ML-r2SCAN+rVV10 with HSE06 band edges predicts that Ca2SiO4(010) [Pnma] on top of InSe(0001) [P63/mmc] has a hole barrier from the film into the substrate of -0.79 eV.
ML-r2SCAN+rVV10 with HSE06 band edges predicts that GaF3(10-14) [R-3c] on top of CuInS2(110) [I-42d] has a hole barrier from the film into the substrate of -5.52 eV.
ML-r2SCAN+rVV10 with HSE06 band edges predicts that CaZnF4(001) [I41/a] on top of Si(110) [Fd-3m], coincidence cell 3 has a hole barrier from the film into the substrate of -5.63 eV.
ML-r2SCAN+rVV10 with HSE06 band edges gives Pnma YCuS2(100) on Fm-3m MgO(100) a hole barrier from the film into the substrate of 1.09 eV.
ML-r2SCAN+rVV10 with HSE06 band edges gives NaScO2(0001) [R-3m] on top of AlInP2(100) [P-4m2] [zincblende (110)], coincidence cell 3 a hole barrier from the film into the substrate of 0.57 eV.
ML-r2SCAN+rVV10 with HSE06 band edges predicts that Pb2O3(100) [P21/c] on top of Ca2Sn(001) [Pnma] has a hole barrier from the film into the substrate of -1.97 eV.
ML-r2SCAN+rVV10 with HSE06 band edges predicts that P-31m CaSb2O6(10-11) on P42/mnm TiO2(100) has a hole barrier from the film into the substrate of -0.88 eV.
ML-r2SCAN+rVV10 with HSE06 band edges gives Cu2O(110) [Pn-3m] on top of SrBi2O4(100) [C2/m] a hole barrier from the film into the substrate of 1.83 eV.
ML-r2SCAN+rVV10 with HSE06 band edges predicts that SrO(100) [Fm-3m] on top of GeTe(111) [Fm-3m] has a hole barrier from the film into the substrate of -2.60 eV.
ML-r2SCAN+rVV10 with HSE06 band edges predicts that PbTiO3(110) [Pm-3m] on top of WSe2(0001) [P63/mmc], coincidence cell 2 has a hole barrier from the film into the substrate of -1.21 eV.
ML-r2SCAN+rVV10 with HSE06 band edges predicts that BaZnO2(10-10) [P3121] on top of Cu2CdGeTe4(110) [I-42m], coincidence cell 2 has a hole barrier from the film into the substrate of -1.75 eV.
ML-r2SCAN+rVV10 with HSE06 band edges gives GeO2(01-11) [P3121] on top of BiVO4(001) [Pbcn] a hole barrier from the film into the substrate of -1.13 eV.
ML-r2SCAN+rVV10 with HSE06 band edges predicts that LaN(100) [Fm-3m] on top of ZnPtF6(01-12) [R-3] has a hole barrier from the film into the substrate of 3.08 eV.
ML-r2SCAN+rVV10 with HSE06 band edges gives AlGaN2(100) [Pmc21] [wurtzite (11-20)] on top of KPrO2(10-14) [R-3m] (remark: 4f levels left out) a hole barrier from the film into the substrate of 1.58 eV.
ML-r2SCAN+rVV10 with HSE06 band edges predicts that La2Zr2O7(110) [Fd-3m] on top of AlGaAs2(100) [P-4m2] [zincblende (110)] has a hole barrier from the film into the substrate of -2.99 eV.
ML-r2SCAN+rVV10 with HSE06 band edges gives P-6m2 InSe(0001) on Pnnm FeAs2(101) a hole barrier from the film into the substrate of -0.41 eV.
ML-r2SCAN+rVV10 with HSE06 band edges predicts that RbLaO2(10-11) [R-3m] on top of CuPN2(100) [I-42d] has a hole barrier from the film into the substrate of -1.35 eV.
ML-r2SCAN+rVV10 with HSE06 band edges predicts that K2Se3(010) [Cmc21] on top of Ca3WO6(001) [P21/c] has a hole barrier from the film into the substrate of 1.81 eV.
ML-r2SCAN+rVV10 with HSE06 band edges gives C(100) [Fd-3m] on top of SiC(110) [F-43m] a hole barrier from the film into the substrate of 0.70 eV.
ML-r2SCAN+rVV10 with HSE06 band edges gives LiCl(100) [Fm-3m] on top of LaAlO3(10-11) [R-3c] a hole barrier from the film into the substrate of -0.05 eV.
ML-r2SCAN+rVV10 with HSE06 band edges predicts that ZnTiO3(10-14) [R-3] on top of Cs2PtCl6(100) [Fm-3m] has a hole barrier from the film into the substrate of -1.22 eV.
ML-r2SCAN+rVV10 with HSE06 band edges predicts that InGaSb2(112) [P-4m2] [zincblende (110)] on top of Si(110) [Fd-3m], coincidence cell 2 has a hole barrier from the film into the substrate of 0.35 eV.
ML-r2SCAN+rVV10 with HSE06 band edges predicts that Fd-3m ZnGa2O4(100) on F-43m ScNiSb(100) has a hole barrier from the film into the substrate of -3.91 eV.
ML-r2SCAN+rVV10 with HSE06 band edges gives CaF2(110) [Fm-3m] on top of DyCl3(010) [Cmcm] (remark: 4f levels left out) a hole barrier from the film into the substrate of -0.55 eV.
ML-r2SCAN+rVV10 with HSE06 band edges gives P3121 GeO2(10-10) on Pnma Sr2Si(001) a hole barrier from the film into the substrate of -4.33 eV.
ML-r2SCAN+rVV10 with HSE06 band edges predicts that SrBi2Ta2O9(100) [Cmc21] on top of CaF2(110) [Fm-3m] has a hole barrier from the film into the substrate of 2.26 eV.
ML-r2SCAN+rVV10 with HSE06 band edges predicts that InGaAs2(001) [P-4m2] [zincblende (100)] on top of LaAsTe(100) [Pnma] has a hole barrier from the film into the substrate of -0.01 eV.
ML-r2SCAN+rVV10 with HSE06 band edges gives CdS(110) [F-43m] on top of Ag2SiO3(001) [P212121] a hole barrier from the film into the substrate of -0.01 eV.
ML-r2SCAN+rVV10 with HSE06 band edges gives MgF2(110) [P42/mnm] on top of Cu3TaS4(110) [P-43m] a hole barrier from the film into the substrate of -5.57 eV.
ML-r2SCAN+rVV10 with HSE06 band edges predicts that CuI(110) [F-43m] on top of La3TaO7(110) [Cmcm] has a hole barrier from the film into the substrate of 1.57 eV.
ML-r2SCAN+rVV10 with HSE06 band edges predicts that BiFeO3(11-20) [R3c] on top of SiO2(10-11) [P3221], coincidence cell 2 has a hole barrier from the film into the substrate of 1.83 eV.
ML-r2SCAN+rVV10 with HSE06 band edges gives R-3m Bi2Te3(0001) on I23 Bi12SiO20(110) a hole barrier from the film into the substrate of 0.80 eV.